Approximate values from a learned model

formula, symmetry, method, remark, top optical phonon [cm⁻¹]
Mn2FeReO6, P21/c, ML-r2SCAN+U, without LO-TO splitting, 750
NaInTe2, Ibam, ML-r2SCAN, without LO-TO splitting, 195